Estimates for ideal, clean interfaces

According to surrogate r²SCAN+rVV10, bcc Na(110) covered by hexagonal TaS2(0001) has a work of separation W_sep of 1.77 J/m2.

According to surrogate r²SCAN+rVV10, Im-3m Li(110) on Pm-3m MgAu(111) has a work of separation W_sep of 2.05 J/m2.

At the surrogate r²SCAN+rVV10 level, hexagonal Dy(10-11) covered by bcc Nb(110) shows a work of separation W_sep of 2.96 J/m2.

According to surrogate r²SCAN+rVV10, Ba(110) in contact with CaO(001) (rock salt structure) (remark: this method failed a lab check: a work of adhesion's change between two substrates) has a work of separation W_sep of 0.42 J/m2.